1. a-MgO-Al₂O₃-SiO₂-SrO (16.3 mol% Al₂O₃, 15.1 mol% SiO₂ and 5.8 mol% SrO, balance MgO): ML-DFT-HSE06 (remark: a learned potential made the glass) estimated energy gap including band tails 4.86 eV
2. a-Si₀.₆₆Al₀.₂₂Y₀.₀₇Ti₀.₀₅OxNy (N/(N+O) = 0.28): ML-DFT-HSE06 (remark: a learned potential made the glass) estimated energy gap including band tails 3.70 eV
3. a-GaOxNy (N/(N+O) = 0.17): ML-DFT-r2SCAN (remark: a learned potential made the glass) estimated energy gap including band tails 2.56 eV
4. amorphous Si96Mg4 oxide: ML-DFT-HSE06 (remark: a learned potential made the glass) estimated energy gap including band tails 6.13 eV
5. amorphous S21Si8Te71: ML-r²SCAN+D3 (remark: a learned potential made the glass) estimated Eg (without band tails) 1.04 eV
6. a-Si₀.₅₃Al₀.₄₃Ti₀.₀₄OxNy (N/(N+O) = 0.1): ML-DFT-r2SCAN (remark: a learned potential made the glass) estimated energy gap including band tails 2.82 eV
7. amorphous Te15As12Se73: ML-DFT-HSE06 (remark: a learned potential made the glass) estimated Eg (without band tails) 1.83 eV
8. amorphous La48Si47Ti5 oxynitride with 33% N: ML-DFT-r2SCAN (remark: a learned potential made the glass) estimated energy gap including band tails 2.85 eV
9. a-Ga₁₆Ge₁₁Te₇₃: ML-DFT-HSE06 (remark: a learned potential made the glass) estimated Eg (without band tails) 1.29 eV
10. a-Al₂O₃-Sc₂O₃-Y₂O₃-SiO₂ (29.1 mol% SiO₂, 21.4 mol% Sc₂O₃ and 15.4 mol% Y₂O₃, balance Al₂O₃): ML-DFT-HSE06 (remark: a learned potential made the glass) estimated energy gap including band tails 5.48 eV
11. a-Ge₂₄Sb₁₄Si₁₉Te₄₃: ML-DFT-HSE06 (remark: a learned potential made the glass) estimated Eg (without band tails) 1.37 eV
12. amorphous Si39Sb25Te26Se10: ML-DFT-HSE06 (remark: a learned potential made the glass) estimated Eg (without band tails) 1.52 eV
13. amorphous Y43Si41La16 oxynitride with 38% N: ML-DFT-HSE06 (remark: a learned potential made the glass) estimated energy gap including band tails 4.02 eV
14. a-Ga₆Ge₁₉Sb₂₈Se₄₇: ML-r²SCAN+D3 (remark: a learned potential made the glass) estimated Eg (without band tails) 1.30 eV
15. a-Ga₄Si₂₂Te₇₄: ML-r²SCAN+D3 (remark: a learned potential made the glass) estimated Eg (without band tails) 1.20 eV
16. a-Al₂O₃-SiO₂-Y₂O₃ (40.6 mol% Al₂O₃ and 4.3 mol% Y₂O₃, balance SiO₂): ML-DFT-r2SCAN (remark: a learned potential made the glass) estimated energy gap including band tails 4.47 eV
17. a-Si₀.₄₄Al₀.₃₄Sc₀.₂₂OxNy (N/(N+O) = 0.28): ML-DFT-r2SCAN (remark: a learned potential made the glass) estimated energy gap including band tails 3.21 eV
18. a-As₁₇S₇₄Te₉: ML-DFT-HSE06 (remark: a learned potential made the glass) estimated Eg (without band tails) 2.38 eV
19. amorphous As14Si9Ga4S66Se7: ML-DFT-HSE06 (remark: a learned potential made the glass) estimated Eg (without band tails) 2.75 eV
20. a-Ge₃₀S₁₃Se₅₇: ML-DFT-HSE06 (remark: a learned potential made the glass) estimated Eg (without band tails) 2.41 eV
21. a-Si₀.₉₅Mg₀.₀₅OxNy (N/(N+O) = 0.24): ML-DFT-r2SCAN (remark: a learned potential made the glass) estimated energy gap including band tails 3.84 eV
22. a-Si₀.₈₄Sc₀.₁₆O₁.₉₂: ML-DFT-HSE06 (remark: a learned potential made the glass) estimated energy gap including band tails 5.86 eV
23. amorphous As49Si13Se38: ML-DFT-HSE06 (remark: a learned potential made the glass) estimated Eg (without band tails) 2.14 eV
24. a-Ge₂₁S₁₁Sb₂₀Se₄₈: ML-DFT-HSE06 (remark: a learned potential made the glass) estimated Eg (without band tails) 2.09 eV